Surrogate-model predictions

| Compound | Space group | System | Theory | Result |
|---|---|---|---|---|
| AlN | P63mc | interstitial Hf atom with charge +4, wurtzite | ML-predicted HSE06 | migration energy 2.01 eV |
| Au | Fm-3m | Mo migration by the vacancy mechanism, fcc, on Au's site, paired with a vacancy of Au | surrogate r2SCAN | migration enthalpy 1.04 eV |
| fcc Pt | - | F on interstitial sites | surrogate r2SCAN | migration barrier 0.97 eV |
| Sc2O3 | Ia-3 | F migration by the vacancy mechanism, bixbyite, on O's site, paired with a vacancy of O, charge +3 | estimated r2SCAN | rate-limiting migration barrier 1.05 eV |
| BeO | P63mc | Pd interstitial, q = 0, wurtzite | ML-HSE06 | migration barrier 0.77 eV |
| CaF2 | Fm-3m | Si migration by the interstitial mechanism, fluorite-type, charge 0 | estimated r2SCAN | migration barrier 0.8 eV |
| monoclinic HfO2 | - | Br on the O site paired with a O vacancy in charge state +3 | surrogate HSE06 | migration barrier 2.4 eV |
| ZrO2 | P42/nmc | Al(i) in the +1 charge state, tetragonal | ML-estimated r2SCAN | migration enthalpy 1.8 eV |
| AlAs | F-43m | Ga migration by the vacancy mechanism, zinc-blende, on Al's site, paired with a vacancy of Al, charge -3 | estimated r2SCAN | rate-limiting migration barrier 1.97 eV |
| ZnS | F-43m | Cu migration by the interstitial mechanism, zinc-blende, charge +2 | ML-estimated HSE06 | energy barrier for diffusion (excluding formation) 0.49 eV |
| GeO2 | P42/mnm | Fe migration by the interstitial mechanism, rutile, charge +2 | ML-estimated r2SCAN | migration enthalpy 0.86 eV |
| SiC | F-43m | N on interstitial sites in charge state -2, 3C | estimated r2SCAN | activation energy for migration 2.27 eV |